Surrogate-model predictions

According to ML-estimated r2SCAN+rVV10, the Pt2Si3(10-10) (P6_3/mmc)/CaS(100) (Fm-3m) interface (remark: this method failed a lab check: work of separation) has an ideal work of separation of 0.83 J/m².

At the ML-estimated r2SCAN+rVV10 level, Fe(110) on VN(110) (rock salt structure) (remark: this method has passed no lab check, and failed one on pairs that react) shows an ideal work of separation of 4.24 J/m².